Neither calculated nor measured, every value below is a machine-learned model's estimate of what the named method would find. Some random noise has been added.

For reference, the ML-predicted r2SCAN interface segregation energy (lowest-energy interface site minus semiconductor bulk site) for phosphorus at a site normally held by Si at the boundary between Si(110) and a film of ZrSi2 (C49) (remark: an idealized interface) is -1.22 eV.
For the segregation energy (minimum dopant energy over interface sites minus its energy within the semiconductor) of substitutional aluminum at the GdSi2/Ge(001) interface (remark: an idealized interface), ML-predicted r2SCAN yields about -0.8 eV.
Note that the ML-predicted r2SCAN segregation energy for phosphorus at a site normally held by Si at the interface that Si(111) forms with TiC (remark: an idealized interface) is about -1.1 eV.
As for the S_Ge substitutional defect where LaS (relaxed from COD 1539531) meets Ge(001) (remark: an idealized interface), the minimum segregation energy (interface minus semiconductor interior, at the most favourable site) with ML-predicted r2SCAN comes out at -2.3 eV.
